Surrogate-model predictions

estimated HSE06 run on baddeleyite-type HfO2, missing O atom next to a Li interstitial (remark: shallow levels aren't counted) finished: +1/0 level relative to the VBM = 4.76 eV
ML-HSE06 run on wurtzite AlN [P63mc], V_Al defect and the V_Al defect on neighbouring sites (remark: shallow levels aren't counted) finished: -1/-2 ionization level above the VBM = 2.28 eV
ML-HSE06 run on α-Al2O3, Nb_Al-Re_Al complex (remark: shallow levels aren't counted) finished: transition level above valence band (+2/+1) = 3.94 eV
surrogate HSE06 run on alpha-quartz SiO2 [P3221], F in place of one O atom paired with Te at an O site (remark: shallow levels aren't counted) finished: ε(+1/-1) − E_V = 4.98 eV
ML-estimated HSE06 run on 3C-SiC [F-43m], substitutional Ge on the Si site as a nearest neighbour of the Si monovacancy (remark: shallow levels aren't counted) finished: transition level above valence band (+1/0) = 0.06 eV
surrogate HSE06 run on bixbyite In2O3 [Ia-3], interstitial Cl atom and a single Li atom replacing In side by side (remark: shallow levels aren't counted) finished: ε(+1/0) − E_V = 0.77 eV
surrogate HSE06 run on baddeleyite (ZrO2), nearest-neighbor pair of a S_O substitution and C substituting for O (remark: shallow levels aren't counted) finished: thermodynamic charge transition level (+1/0) from the valence band = 2.99 eV
surrogate HSE06 run on wurtzite GaN, substitutional Te on the N site paired with one Fe atom in place of a host Ga atom at nearest-neighbour distance (remark: shallow levels aren't counted) finished: +1/0 level relative to the VBM = 1.96 eV
ML-predicted HSE06 run on beta-Ga2O3, Fe on Ga's site next to interstitial Mn (remark: shallow levels aren't counted) finished: +1/0 level relative to the VBM = 3.29 eV